Calculated results with some random noise added

{"formula": "zinc-blende ZnS", "sg": "F-43m", "case": "nearest-neighbor pair of a H interstitial and substitutional Ag on the Zn sublattice", "xc": "approximate HSE06", "+1/0 level relative to the VBM [eV]": 0.4}
{"formula": "zinc-blende GaAs", "sg": "F-43m", "case": "O_As substitutional defect immediately neighbouring In occupying one Ga site", "xc": "approximate HSE06", "binding energy evaluated at mid-gap [eV]": -0.02}
{"formula": "CuAu-I ordered InGaAs2", "case": "Be on Ga's site next to a vacancy of Ga, an ordered alloy", "xc": "approximate HSE06", "remark": "Be_Ga–v_Ga can rearrange into a lower defect; v_Ga can rearrange into a lower defect", "binding energy (attraction positive) for Be_Ga(-1) + v_Ga(-1) → Be_Ga–v_Ga(-2) [eV]": -0.63}
{"formula": "monoclinic HfO2", "case": "C on O's site next to interstitial Li", "xc": "approximate HSE06", "remark": "C_O–Li_i(+5) may not be converged", "pair binding energy at total charge +5 [eV]": -0.22}